non-crystalline MgO-La$_2$O$_3$-Al$_2$O$_3$ (molar ratio 66.7:19.3:14)
functional: ML-r2SCAN+rVV10
remark: a learned potential made the glass
modulus of elasticity in tension: 103 GPa

monolayer ZrNCl on Sn(101)
functional: ML-r2SCAN+rVV10
unrelaxed work of adhesion: 0.26 J m⁻²

DyCrGeO$_5$ (Pbam)
functional: ML-r2SCAN+U
rigidity modulus: 97 GPa

non-crystalline SiO$_2$-CaO-MgO (molar ratio 61:29:10)
functional: ML-DFT (r2SCAN)
remark: a learned potential made the glass
static dielectric constant ε$_0$: 7.16

FrTh$_2$P$_3$ (P-3m1), (0001) facet
functional: ML-r2SCAN+rVV10
surface formation energy: 0.53 J m⁻²

C$_{16}$H$_{16}$N$_2$ (C222)
functional: ML-hybrid DFT (HSE06)
estimated band gap: 3.98 eV

AlAsSe$_3$ (R-3)
functional: ML-hybrid DFT (HSE06)
estimated band gap: 1.89 eV

SmMg3Bi (No. 129)
functional: ML-DFT (r2SCAN)
formation energy per atom: -0.35 eV atom⁻¹

Co (0001)–B-type pentoxide-structured Ta$_2$O$_5$ (100) interface
functional: ML-r2SCAN+rVV10 with HSE06 band edges
electron Schottky barrier: 0.98 eV

ordered AgMg$_6$Cd$_2$In$_{0.5}$Ga$_{0.5}$Se$_9$ (P1), neutral Cd vacancy, under cadmium-rich conditions
functional: ML-DFT (r2SCAN)
defect formation energy: 0.45 eV

VNi$_{14}$Ge (P6$_3$mc), (11-20) facet
functional: ML-DFT (r2SCAN)
work function: 4.55 eV

TmReN$_2$ (Pnma)
functional: ML-DFT (r2SCAN)
formation energy per atom: -1.12 eV atom⁻¹

FeCo$_4$Pt$_4$ (R-3c)
functional: ML-DFT (r2SCAN)
formation energy per atom: -0.12 eV atom⁻¹

YScO$_3$ (P3m1), (11-20) facet
functional: ML-DFT (r2SCAN)
surface formation energy: 1.26 J m⁻²

amorphous Al58Sr24La18 oxide
functional: ML-DFT (r2SCAN)
remark: a learned potential made the glass
static dielectric constant ε$_0$: 12.3

CaH4Fe4O6 (C2221)
functional: ML-DFT (r2SCAN)
ε$_s$: 15.1